Bi3Mn4O12(TaO3) (P312, trigonal) was studied in ML-r2SCAN+U+rVV10 shifted to the HSE06 gap, where its refractive index at 589 nm (along c) equals 2.66.

CaZn6NiO8 (P4/mmm, tetragonal) was studied in ML-r2SCAN+U shifted to the HSE06 gap, where its refractive index at 589 nm (along c) equals 2.13.

Within ML-r2SCAN+U shifted to the HSE06 gap, Na8Cr11Pb2ClO24 (Pbcm, orthorhombic) is found to have a refractive index at 589 nm (along c) of 2.07.

Within ML-r2SCAN shifted to the HSE06 gap, Ca3Hf2O7 (Cmcm, orthorhombic) is found to have a refractive index at 589 nm (along c) of 1.94.

PtIn2Se5 (I41/amd) was studied in ML-r2SCAN+rVV10 shifted to the HSE06 gap, where its refractive index at 589 nm (along c) equals 3.83.

Within ML-r2SCAN shifted to the HSE06 gap, Li7LaI7O24 (R3m, rhombohedral) is found to have a refractive index at 589 nm (along c) of 1.91.

TaSb3(PO4)6 (R3, rhombohedral) was studied in ML-r2SCAN shifted to the HSE06 gap, where its refractive index at 589 nm (along c) equals 1.78.

Within ML-r2SCAN shifted to the HSE06 gap + spin-orbit coupling, K2Ti2Sn2O7 (Immm, orthorhombic) is found to have a refractive index at 589 nm (along c) of 2.09.